Surrogate-model predictions

3C-SiC, one Se atom in place of a host Si atom as a nearest neighbour of the Cr-on-C substitution | ML-HSE06 | binding energy (positive if they attract) (Cr_C(+1) + Se_Si(+2) → Cr_C–Se_Si(+3)) -0.26 eV
α-quartz SiO2, nearest-neighbor pair of Te substituting for O and substitutional Se on the O sublattice | surrogate HSE06 | binding energy of the +3 complex 0.4 eV